Predictions of a model fitted to DFT for real and hypothetical materials (not calculations)

C12H16Cl2MnN2O3 in P-1 / ML-r²SCAN+rVV10 / CBM effective mass: 8.0 mₑ
UNa6O6 in R-3 / ML-DFT-r2SCAN / CBM effective mass: 32 mₑ
Na3TeF in Pm-3m / ML-DFT-r2SCAN / CBM effective mass: 0.270 mₑ
SrGe2S5 in Cmce / ML-DFT-r2SCAN / CBM effective mass: 0.73 mₑ
Cd2LuLiTe4 in R3m / ML-HSE06 with spin-orbit coupling where it matters, over all directions / CBM effective mass: 0.46 mₑ
AgGa(SeO4)2 in P63mc / ML-r²SCAN+rVV10 / CBM effective mass: 0.42 mₑ
H31C25NO7 in P-1 / ML-r²SCAN+rVV10 / CBM effective mass: 13.8 mₑ
NiCo2FeTaO8 in Pm / ML-r²SCAN+U / CBM effective mass: 5.5 mₑ
BaRaSrB6O12 in R-3 / ML-r²SCAN+U / CBM effective mass: 0.53 mₑ
Al2Cs2P2O in C2/m / ML-DFT-r2SCAN / CBM effective mass: 0.42 mₑ
BeNa2Br4 in I-42m / ML-r²SCAN+rVV10 / CBM effective mass: 0.36 mₑ
Ti2Pb2Cs2O7 in P-3m1 / ML-DFT-r2SCAN / CBM effective mass: 0.93 mₑ
PaSr2LiS5 in Cmc21 / ML-r²SCAN+rVV10 / CBM effective mass: 11.9 mₑ
AlScBa2Se5 in Pn-3 / ML-r²SCAN+rVV10 / CBM effective mass: 0.93 mₑ
HgCuFe2Rb2F12 in P-1 / ML-r²SCAN+U / CBM effective mass: 13.1 mₑ
C8H8Cl4N4Pt in Cmce / ML-r²SCAN+rVV10 / CBM effective mass: 3.1 mₑ
SnGeTiO6 in P42nm / ML-DFT-r2SCAN / CBM effective mass: 1.21 mₑ
C2H7BrP4O4S in P-1 / ML-r²SCAN+rVV10 / CBM effective mass: 2.9 mₑ
TaAgKRbSe4 in I-4 / ML-r²SCAN+rVV10 / CBM effective mass: 1.31 mₑ
ScYF6 in Fm-3m / ML-DFT-r2SCAN / CBM effective mass: 4.6 mₑ
RbCrV2O7 in P2/c / ML-r²SCAN+U / CBM effective mass: 6.1 mₑ
C9H10BrNO in P-1 / ML-r²SCAN+rVV10 / CBM effective mass: 5.2 mₑ
ScMo(PO4)3 in R-3 / ML-DFT-r2SCAN / CBM effective mass: 3.3 mₑ
C2H6SeSCl2 in Cm / ML-r²SCAN+rVV10 / CBM effective mass: 1.36 mₑ